Estimated by a model fitted to DFT

cubic AlAs (110) on orthorhombic NdScO3 (100)
functional: ML-r2SCAN+rVV10
work of interfacial separation: 1.95 J/m2

cubic MnO (100) on tetragonal Cs2HgO2 (001)
functional: ML-r2SCAN+rVV10
work of interfacial separation: 0.54 J/m2